Surrogate-model predictions

[surrogate HSE06] silicon, Au at a site normally held by Si and the Pd_Si substitutional defect on neighbouring sites (remark: shallow levels aren't counted): transition level above valence band (-1/-2) = 1.08 eV
[estimated DFT-HSE06] cubic In2O3, interstitial hydrogen next to interstitial vanadium (remark: shallow levels aren't counted): transition level above valence band (+4/+3) = 1.64 eV
[ML-predicted HSE06] 3C-SiC, complex of substitutional Sb on the Si site and an interstitial Co atom at nearest-neighbour separation (remark: shallow levels aren't counted): thermodynamic charge transition level (+3/+2) from the valence band = 0.01 eV
[estimated HSE06] polar orthorhombic HfO2, complex of Re on the Hf sublattice and Y on the Hf sublattice at nearest-neighbour separation (remark: shallow levels aren't counted): E(-5/-6) − E_VBM = 5.75 eV
[ML-estimated HSE06] C-type Y2O3, single N atom replacing O with Na occupying one Y site as its nearest neighbour (remark: shallow levels aren't counted): thermodynamic +2/+1 level above the valence band = 1.93 eV
[ML-predicted HSE06] ZB GaAs, first-neighbour pair formed by the P-on-As substitution and interstitial Fe (remark: shallow levels aren't counted): transition level above valence band (+1/0) = 0.74 eV
[ML-HSE06] rhombohedral LaAlO3, H_i defect and Ca at a site normally held by Al side by side (remark: shallow levels aren't counted): ε(+1/0) − E_V = 0.47 eV
[estimated HSE06] InGaZnO4 [P2/m], N_O-Ti_Ga pair, an ordered alloy (remark: shallow levels aren't counted): position of the +6/+5 level above the VBM = 0.24 eV